Crystal  Space group  System  Theory  Remark  Result
BaAgLaSe3  P21/m  -  ML-r2SCAN+rVV10  -  largest frequency gap in the phonon band structure 0 cm⁻¹
tetragonal Sc3MoNi2C2 (scandium molybdenum nickel carbide)  No. 99  -  ML-DFT-r2SCAN  -  root-mean-square Fermi velocity 3.1 ×10⁵ m/s
triclinic BaV8O21 (barium vanadium oxide)  No. 2  -  ML-DFT-r2SCAN  -  electronic polarizability αe 55 Å³ per formula unit
In5P3S3  Pmm2  -  ML-r2SCAN+rVV10 and r2SCAN  -  largest longitudinal piezoelectric charge coefficient 7 pC/N
monoclinic CaPu2WO6 (calcium plutonium tungsten oxide)  No. 14  -  ML-r2SCAN+U and HSE06  -  sub-gap reflectivity R 0.16
rhombohedral Sr2AcSbO6  No. 148  -  ML-DFT-r2SCAN  -  r²SCAN bandgap excluding SOC 4.3 eV
cubic LiZrIrGe (lithium zirconium iridium germanide)  No. 216  -  ML-DFT-HSE06  -  predicted minimum direct band gap with spin-orbit coupling 2.6 eV
ErCoO3  Pnma  -  ML-r2SCAN+U shifted to the HSE06 gap  -  Vd 13
La5Ag5GePt3  I4mm  -  ML-DFT-r2SCAN  -  cohesion energy 4.6 eV per atom
monoclinic SnSeO  No. 11  Ru atom occupying a Sn lattice site (RuSn)  ML-r2SCAN+rVV10, against HSE06's band edges  -  ionization energy of the deepest defect level, measured from the nearer band edge 0.42 eV
hexagonal Ti2PdIrAl2 intermetallic  No. 187  -  ML-DFT-r2SCAN  -  cohesive energy including spin-orbit coupling 5.3 eV per atom
tetragonal Hg5Hf4S13 (mercury hafnium sulfide)  No. 139  -  ML-r2SCAN+rVV10  -  predicted direct-gap volume deformation potential aV 0.2 eV
Sn(100) on MgGa2O4(001) (spinel structure)  -  -  ML-r2SCAN+rVV10  -  interfacial distance 3.0 Å
tetragonal SrNb3Au intermetallic  No. 107  -  ML-DFT-r2SCAN  -  Re(ε) at 633 nm -1
tetragonal Mn5Rh4Zn intermetallic  No. 123  -  ML-DFT-r2SCAN  -  ρ·λ 15 ×10⁻¹⁶ Ω m²
Al5AgSe7S  P1  -  ML-r2SCAN+rVV10  -  average volume per atom 24 Å^3/atom
tetragonal Mg21Al3Cr6Sn5Sb3  No. 107  -  ML-DFT-r2SCAN  -  magnitude of the spin polarization at the Fermi level 1 %
BiRhS  P213  interstitial H  ML-DFT-HSE06  further charges may be stable  transition level ε(0/+) measured down from the CBM 0.0 eV
MgAlSiBO6  P1  -  ML-DFT-r2SCAN  -  hole polaron binding energy 493 meV
Ba5Hf4Se13  P212121  -  ML-r2SCAN+rVV10  -  bulk/shear modulus ratio 1.9
CoNi6Sn  P-6m2  -  ML-DFT-r2SCAN  -  spectral width of the hyperbolic regime 0.00 eV
trigonal KScMo2O8 (potassium scandium molybdenum oxide)  No. 164  -  ML-r2SCAN+U shifted to the HSE06 gap  -  predicted absorption onset energy minus bandgap 0.16 eV
IrMnP2  I-42d  -  ML-DFT-r2SCAN  -  fractional change in magnetic moment per fractional change in volume 2.0
orthorhombic La3Co2Ge7 (lanthanum cobalt germanide)  No. 65  -  ML-DFT-r2SCAN  -  ε2^inter(1 eV) 29
Y2Zr4AlGa  P63/mmc  -  ML-DFT-r2SCAN  -  elastic stiffness constant C33 147 GPa
monoclinic RbSrPSe4  No. 11  -  ML-r2SCAN+rVV10  -  electron DOS effective mass 0.9 mₑ
RhGa6Ca2  C2/m  -  ML-DFT-r2SCAN  -  ε2^inter(1.5 eV) 33
Y4Ti4MnTe9Se3  Cm  -  ML-r2SCAN+rVV10  -  mass density 5.8 g/cc
La2Co3NiAs4  P-4m2  -  ML-DFT-r2SCAN  -  fractional change in magnetic moment per fractional change in volume 1.3
hexagonal Y3GaCrTe7 (yttrium gallium chromium telluride)  No. 173  -  ML-DFT-r2SCAN  -  density of states at the Fermi energy 0.18 per eV per atom
orthorhombic CsRb7Tl4As4 (cesium rubidium thallium arsenide)  No. 36  -  ML-DFT-HSE06  -  index of refraction (n) 2.9
tetragonal SrScPdRu intermetallic  No. 140  -  ML-DFT-r2SCAN  -  ε2^inter(0.75 eV) 34